{"compound": "CoAl(110) coating on Al2SiO5(101)", "method": "ML-r2SCAN+rVV10", "remark": "this method failed a lab check", "work of separation (WoS) [J/m^2]": 0.87}
{"compound": "Co(0001) coating on SnO2(100)", "method": "ML-r2SCAN+rVV10", "remark": "this method failed a lab check", "work of separation (WoS) [J/m^2]": 1.95}
{"compound": "Zn(0001) coating on La-terminated La2SiO5(010)", "method": "ML-r2SCAN+rVV10", "remark": "this method failed a lab check", "work of separation (WoS) [J/m^2]": 0.67}
{"compound": "Zn(0001) coating on Ti-terminated Ti2AlN(0001)", "method": "ML-r2SCAN+rVV10", "remark": "this method failed a lab check", "work of separation (WoS) [J/m^2]": 3.54}
{"compound": "Ir(111) coating on Ta-terminated Ta2B(001)", "method": "ML-r2SCAN+rVV10", "remark": "this method failed a lab check", "work of separation (WoS) [J/m^2]": 6.30}
{"compound": "La(001) on Sr-ended SrZrO3(101) (orthorhombic perovskite structure)", "method": "ML-r2SCAN+rVV10", "remark": "this method failed a lab check", "work of separation (WoS) [J/m^2]": 1.28}
{"compound": "Cu3Au(111) coating on corundum-structured Al2O3(0001)", "method": "ML-r2SCAN+rVV10", "remark": "this method failed a lab check", "work of separation (WoS) [J/m^2]": 1.14}
{"compound": "Ni(111) on CaF2(111) (fluorite structure)", "method": "ML-r2SCAN+rVV10", "remark": "this method failed a lab check", "work of separation (WoS) [J/m^2]": 0.52}
{"compound": "Ga(010) coating on Si-terminated Ti3SiC2(0001)", "method": "ML-r2SCAN+rVV10", "remark": "this method failed a lab check", "work of separation (WoS) [J/m^2]": 2.22}
{"compound": "La(111) coating on Sc2Si2O7(110)", "method": "ML-r2SCAN+rVV10", "remark": "this method failed a lab check", "work of separation (WoS) [J/m^2]": 1.29}
{"compound": "Sb(0001) coating on Ti-terminated CaTiO3(010)", "method": "ML-r2SCAN+rVV10", "remark": "this method failed a lab check", "work of separation (WoS) [J/m^2]": 0.41}
{"compound": "Ir(001) coating on MgSiN2(100)", "method": "ML-r2SCAN+rVV10", "remark": "this method failed a lab check", "work of separation (WoS) [J/m^2]": 3.06}